Estimated by a model fitted to DFT

Calculations on In on Ti's site next to Mg on Ti's site in anatase TiO2 [I41/amd] with surrogate HSE06 yield a binding energy (positive if they attract) (In_Ti(-1) + Mg_Ti(-2) → In_Ti–Mg_Ti(-3)) of -0.2 eV.